Estimated by a model fitted to DFT

CoGe2(111) (Cmce) on top of BaSrTi2O6(110) (I4mm) [perovskite (100)]
functional: estimated r2SCAN+rVV10
remark: this method failed a lab check: work of separation
interface separation energy: 1.4 J/m²